crystal; theory; remark; formation energy relative to the pure elements [eV atom⁻¹]
Fe-B-W glass (13 at.% B and 10 at.% W, balance Fe); ML-r2SCAN; a learned potential made the glass; 0.15